Approximate values from a learned model for known or invented materials (not first-principles results):

Calculations on Au₈NiAl₂ [P-1] with ML-r²SCAN yield a plasma frequency ωp of 5.49 eV.
Calculations on Th5Al6 [Cmmm] with ML-r²SCAN yield a plasma frequency ωp of 2.68 eV.
Calculations on Y₂Rh₅InB₂ [P4/mbm] with ML-r²SCAN yield a plasma frequency ωp of 2.86 eV.
Calculations on BaTi₅Sn₃ [P1] with ML-r²SCAN yield a r2SCAN plasma frequency of 1.26 eV.
Calculations on Ti2Al4C5 [R-3m] with ML-r²SCAN yield a plasma frequency ωp of 2.55 eV.
With ML-r²SCAN, we obtain for Mg₆Al₂Zn₁₃Ag₃ [Pmmm] a plasma frequency ωp of 5.93 eV.
With ML-r²SCAN, we obtain for BaMg₂Hg₉ [I4₁/amd] a plasma frequency ωp of 3.73 eV.
Calculations on Hf₄Zr₅Zn₄Rh₅ [I4mm] with ML-r²SCAN yield a plasma frequency ωp of 2.65 eV.
With ML-r2SCAN, from the Fermi surface, we obtain for Fe₁₀Si [C2/m] an average unscreened plasma frequency of 4.71 eV.
Calculations on Zr₂TiGa₃Ir₃Ru₃ [F-43m] with ML-r²SCAN yield a plasma frequency ωp of 1.31 eV.
With ML-r²SCAN, we obtain for LaYRbCu [Amm2] a plasma frequency ωp of 1.95 eV.
Calculations on ZrNi₃ [P6₃/mmc] with ML-r²SCAN yield a plasma frequency ωp of 2.46 eV.
Calculations on MgGa₄Zr₂ [P2₁/m] with ML-r²SCAN yield a plasma frequency ωp of 3.24 eV.
With ML-r²SCAN, we obtain for Bi₈MgPt₂ [C2/m] a plasma frequency ωp of 3.58 eV.
Calculations on LaRh₃SiB [Cmcm] with ML-r²SCAN yield a r2SCAN plasma frequency of 2.80 eV.
Calculations on Mn3RhSe6 [R3] with ML-r²SCAN yield a plasma frequency ωp of 1.53 eV.